Rough figures, taken from calculations and perturbed at random.

Approximate DFT (r2SCAN) | sulfur substituted for germanium or silicon at the interface of Si0.5Ge0.5 grown on Si(111) (2D concentration of 0.65×10¹⁴ atoms per cm²) (remark: the alloy is an ordered stand-in) | segregation energy (from the interior of Si0.5Ge0.5) | -0.13 eV
Approximate DFT (r2SCAN) predicts the segregation energy (from the interior of Si) for aluminum substituted for germanium or silicon at the interface of Si0.75Ge0.25 grown on Si(001) (2D concentration of 1.69×10¹⁴ atoms per cm²) (remark: the alloy is an ordered stand-in) to be about -0.18 eV.
Our approximate DFT (r2SCAN) estimate of the segregation energy (from the interior of Si) for the Si0.75Ge0.25/Si(001) heterojunction with O incorporated interstitially at the interface (2D concentration of 1.69×10¹⁴ atoms per cm²) (remark: the alloy is an ordered stand-in; a nearly equal site gives another shift) is -0.13 eV.
System: the GaP/Si(001) heterojunction with Na incorporated interstitially at the interface (2D concentration of 1.69×10¹⁴ atoms per cm²); functional: approximate DFT (r2SCAN); segregation energy (from the interior of Si): about 0.09 eV.
Our approximate DFT (r2SCAN) estimate of the segregation energy (from the interior of Si) for Na_i at the Si/Si0.75Ge0.25(001) heterointerface (2D concentration of 1.66×10¹⁴ atoms per cm²) (remark: the alloy is an ordered stand-in) is about -0.1 eV.
The predicted segregation energy (from the interior of GaSb) for Te in place of Sb at the interface of InAs on GaSb(001) (1.33×10¹⁴ per cm²), using approximate hybrid DFT (HSE06), is -0.17 eV.
For reference, the approximate DFT (r2SCAN) segregation energy (from the interior of Si0.5Ge0.5) for the Si0.5Ge0.5/Si(111) heterojunction with Li incorporated interstitially at the interface (2D concentration of 0.65×10¹⁴ atoms per cm²) (remark: the alloy is an ordered stand-in) is about 0.02 eV.
Next is the F interstitial at the interface between Ge and the Si(111) substrate (2D concentration of 1.95×10¹⁴ atoms per cm²) (remark: another sort of site lies lower), where approximate DFT (r2SCAN) puts the segregation energy (from the interior of Ge) at about -0.1 eV.
Turning to the O interstitial at the interface between Ge and the Si(110) substrate (2D concentration of 0.8×10¹⁴ atoms per cm²), the approximate DFT (r2SCAN) segregation energy (from the interior of Si) amounts to -0.04 eV.
Question: For the Br interstitial at the interface between Ge and the Si(110) substrate (2D concentration of 1.59×10¹⁴ atoms per cm²) (remark: another sort of site lies lower), what is the segregation energy (from the interior of Si) in approximate hybrid DFT (HSE06)? Answer: about -0.22 eV.
